Surrogate-model predictions for materials that may not exist (not calculations)

ML-r²SCAN gives ScNi₆Sn intermetallic [P4/mmm] an ε2^inter(5 eV) of 9.

ML-r²SCAN predicts that the hafnium manganese silver nitride Hf₂Mn₇AgN₄ [P2₁/m] has an ε2^inter(5 eV) of 7.7.